Pm-3m VTc(110) on Fm-3m CdO(100)
functional: ML-r2SCAN+rVV10 with HSE06 band edges
remark: this method failed a lab check
n-type Schottky barrier height: -1.07 eV

CsCl-type TiTc(100) deposited on cubic KBr(100)
functional: ML-r2SCAN+rVV10 with HSE06 band edges
remark: this method failed a lab check
n-type Schottky barrier height: 0.97 eV